Estimates, from a fitted model

ML-estimated a lattice parameter [Å]:
cubic rubidium iridium bromide (Rb2IrBr6) [Fm-3m] = 10.65
tetragonal europium copper phosphide (EuCu2P2) [I4/mmm] = 3.967
hexagonal iron thulium mercury silicide (Fe3Tm3Hg2Si) [P-62m] = 7.84
cubic holmium nickel germanide (HoNi4Ge) [F-43m] = 6.246
rhombohedral Fe0.225Co0.025Mn0.25Cd0.25In0.17SiSe3 [R-3] = 9.11
SrIrPtH [P3m1] = 4.499
hexagonal intermetallic BaSn2.96In0.04 [P6_3/mmc] = 8.19
cubic LaCo4Sb8.55N0.45Sn3 [Im-3] = 9.47
tetragonal barium silver germanide (BaAgGe3) [I4mm] = 4.647
tetragonal Cd2Cl2O7 [I4_122] = 7.73
Cu0.48Cd0.52 [Fm-3m] = 3.576
Sr6Tl2Cr2Ru2O17 [P63/mmc] = 5.168
hexagonal intermetallic Pb0.76Bi0.24 [P6_3/mmc] = 5.625
rhombohedral manganese barium zirconium oxide (Mn0.6Ba0.4ZrO3) [R-3] = 6.015
Te4W [I4/m] = 8.06
trigonal lithium indium molybdenum oxide (LiInMo3O8) [P3m1] = 5.578
tetragonal intermetallic Dy7MgCo4Sn12 [P4/m] = 9.99
trigonal europium barium cadmium arsenide (Eu0.99Ba0.01Cd2As2) [P-3m1] = 4.409
hexagonal H0.014Na0.686CoO2 [P6_3/mmc] = 3.451
hexagonal AlAu2Si2 [P6_3/mmc] = 4.111
cubic silver cadmium hydride (AgCdH3) [Pm-3m] = 3.913
tetragonal lutetium samarium vanadium oxide (Lu0.59Sm0.41VO4) [I4_1/amd] = 7.21
EuP4As2 [R-3m] = 7.38
tetragonal BrSbSrZn [P4/nmm] = 4.725
tetragonal BaPtSnTe2 [I4mm] = 5.750
cubic HIr0.02Pd0.98 [Fm-3m] = 4.679
Ba3LaAl3O9 [P63cm] = 7.81
cubic intermetallic La3In0.23Co4Sn12.77 [Pm-3n] = 10.17
tetragonal As4Cu4O17SrTi [P42_12] = 9.40
cubic intermetallic Ni44Fe6Mn32Lu18 [Pm-3m] = 6.46
trigonal LaMgOP2 [P3m1] = 4.252
LiLaCr4O8 [F-43m] = 7.63